Machine-learning estimates, not calculations

## anti-ThCr2Si2-type Gd2BiO2(001) covered by cubic Ba3SnO(100)
surrogate r2SCAN+rVV10 results
work of separation: 1.79 J/m²

## cubic TiN(100) covered by kagome CoSn(10-10)
surrogate r2SCAN+rVV10 results
work of separation: 1.8 J/m²

## perovskite LaLuO3(001) covered by cubic Ag2O(110)
surrogate r2SCAN+rVV10 results
work of separation: 1.49 J/m²

## tetragonal PbTiO3(100) covered by rhombohedral RbLaS2(0001)
surrogate r2SCAN+rVV10 results
work of separation: 0.37 J/m²

## hexagonal Ti5Si3(10-11) covered by orthorhombic CoB(210)
surrogate r2SCAN+rVV10 results
work of separation: 4.29 J/m²

## CuPd(110) on CaWO4(001) (scheelite structure)
surrogate r2SCAN+rVV10 results
remark: this method failed a lab check: a work of adhesion's change between two substrates
work of separation: 0.65 J/m²

## I41/amd Sn(110) on Pnnm OsSb2(010)
surrogate r2SCAN+rVV10 results
remark: this method failed a lab check: work of separation
work of separation: 1.53 J/m²

## triclinic HfZrO4(001) [baddeleyite (001)] covered by bcc Mo(110)
surrogate r2SCAN+rVV10 results
remark: this method failed a lab check: work of separation
work of separation: 2.18 J/m²